These calculated values have been blurred a little, so none is exact.

The approximate PBE0 result for the complex binding energy (positive if bound) for Zr<sub>Hf</sub><sup>×</sup> + Vac<sub>Hf</sub>′′′′ ⇌ (Zr<sub>Hf</sub>–Vac<sub>Hf</sub>)′′′′ of the vacancy–Zr complex (Vac<sub>Hf</sub>–Zr<sub>Hf</sub>) in o-hafnia (Pca2<sub>1</sub>) (remark: Zr_Hf–v_Hf(-4) may not be converged; Zr_Hf–v_Hf can rearrange into a lower defect; v_Hf(-4) may not be converged; v_Hf can rearrange into a lower defect) is -0.3 eV.
For Pb_Ge or Pb_Si at the Ge/Si(001) interface (1.69×10¹⁴ per cm²), the change in the band-edge discontinuities (Ge side minus Si side) expected from approximate HSE06 is about -0.02 eV.
With approximate HSE06, the (3-/-) defect level above the top of the valence band for the vacancy–K complex (Vac<sub>Sn</sub>–K<sub>Sn</sub>) in romarchite (tin monoxide) (remark: the host may rearrange around K_Sn–v_Sn(-1); at or just beyond a band edge in HSE06) is about 0.18 eV.
The (0/+) defect level above the top of the valence band obtained with approximate HSE06 for the Mn–Be complex (Mn<sub>Ga</sub>–Be<sub>Ga</sub>) in wurtzite gallium nitride (P6<sub>3</sub>mc) is 0.8 eV.
Q: What is the approximate r²SCAN solute-vacancy binding energy (positive when binding is favorable) for migration of the Sn<sub>Pt</sub>–Vac<sub>Pt</sub> pair in fcc platinum? A: 0.21 eV.
The approximate r²SCAN value of the 3D migration energy barrier E<sub>m</sub> for migration of the Al<sub>Pt</sub>–Vac<sub>Pt</sub> pair in fcc platinum is 1.07 eV.
System: the P-for-Si substitution on the amorphous side of the Ti<sub>0.50</sub>(Si,Ge)0.50/Si<sub>0.5</sub>Ge<sub>0.5</sub> junction (sample 17, site 3, local environment: 3 Ti, 1 Ge, 2 Si); functional: approximate r2SCAN (VASP, unrelaxed); change in electron Schottky barrier height: about 0.02 eV.
The approximate PBE0 functional places the (2+/3+) defect level above the top of the valence band for the Ti–Si complex (Ti<sub>Zr</sub>–Si<sub>Zr</sub>) in m-zirconium dioxide (remark: the host may rearrange around Si_Zr–Ti_Zr(+2); the host may rearrange around Si_Zr–Ti_Zr(+3)) at about 0.89 eV.
The approximate HSE06 prediction for the complex binding energy (positive if bound) for neutral defects of the P–Al complex (P<sub>C</sub>–Al<sub>Si</sub>) in 4H-silicon carbide (P6<sub>3</sub>mc) is 3.24 eV.
Here the complex binding energy (positive if bound) for neutral defects for Zn on Cu's site next to interstitial H in Cu2O (Pn-3m) is given by approximate HSE06 as about 1.3 eV.
